Ca₃Ta₂O₈ (I4₁/a) by ML-r²SCAN -> highest longitudinal-optic mode frequency at the Brillouin zone centre 816 cm^-1
K3Sr4CaY3O16 (R3m) by ML-r²SCAN -> ΔE(VB1–VB2) 0.00 eV
EuAsS₃ (P2₁/c), T = 300 K by ML-r²SCAN -> volumetric heat capacity at constant volume 1.6 MJ/(m³ K)
Ir₂HfNb (P4/mmm) by ML-r²SCAN -> imaginary part of the interband dielectric function at 1.5 eV 13